β-AlGaO₃/β-AlₓIn₁₋ₓGaO₃ (x = 0.75) heterojunction grown on β-AlIn₀.₂₅Ga₀.₇₅O₃(001) | an ML model of a dielectric-dependent hybrid+SOC (remark: this method failed a lab check) | ΔEc (second layer relative to the first layer): -0.50 eV
B₃Lu (Pmc2₁, #26), neutral missing B atom, at the B-rich extreme | ML-DFT (r2SCAN) | E_f: 2.23 eV
Ag₄Ge₂HgS₇ (Cc, #9), Si substitutional on Ge | ML-r²SCAN with HSE06 band edges (remark: further charges may be stable) | (−/0) acceptor level above the valence band: 1.77 eV
Cd₃InMg₆ (P2₁/m, #11) | ML-DFT (r2SCAN) | estimated bandgap: 0.00 eV
Zr–La–O glass (21.1 at.% Zr, 14.7 at.% La and 64.2 at.% O) | ML-r²SCAN+rVV10 (remark: a learned potential made the glass) | energy of formation ΔEf: -3.72 eV atom⁻¹
Gd3Si5 on AlGaSb2(001) | ML-DFT (r2SCAN) | areal energy density of the interface: 0.27 J m⁻²
Mo₃Si/AlN(0001) Schottky junction | ML-r²SCAN with HSE06 band edges (remark: this method failed a lab check) | n-type SBH: 2.43 eV
Mn2Ge2SeO3 (P-1), Se on O's site, in the growth that favours it most | ML-r²SCAN+rVV10 with HSE06 band edges (remark: further charges may be stable) | ΔHf (EF = E_VBM + Eg/2): 1.18 eV